orthorhombic La5Zr2Bi5 [Cmcm, #63] was studied in ML-r2SCAN, quasi-harmonic to first order, where its direction-averaged linear expansion coefficient α_L(300 K) computed with the r2SCAN functional equals 11.2 ppm/°C. monoclinic Mg5CrS6 [C2/m, #12] was studied in ML-r2SCAN+rVV10, where its average linear thermal expansion coefficient at 300 K equals 14.0 ppm/°C. tetragonal ScHfN2 [P4/mmm, #123] was studied in ML-r2SCAN, quasi-harmonic to first order, where its direction-averaged linear expansion coefficient α_L(300 K) computed with the r2SCAN functional equals 6.4 ppm/°C. Within ML-r²SCAN, orthorhombic MgZnSiO4 [Pnma, #62] is found to have an average linear thermal expansion coefficient at 300 K of 9.3 ppm/°C. Within ML-r2SCAN, quasi-harmonic to first order, VFeRuZn [F-43m] is found to have a direction-averaged linear expansion coefficient α_L(300 K) computed with the r2SCAN functional of 10.3 ppm/°C. rhombohedral Zr4TiC5 [R-3m, #166] was studied in ML-r²SCAN, where its average linear thermal expansion coefficient at 300 K equals 6.3 ppm/°C. La4Ga3P3O20 [Cmmm] was studied in ML-r2SCAN, quasi-harmonic to first order, where its direction-averaged linear expansion coefficient α_L(300 K) computed with the r2SCAN functional equals 3.9 ppm/°C. orthorhombic Y3Zn9Ni2 [Pmmm, #47] was studied in ML-r2SCAN, quasi-harmonic to first order, where its direction-averaged linear expansion coefficient α_L(300 K) computed with the r2SCAN functional equals 16.0 ppm/°C.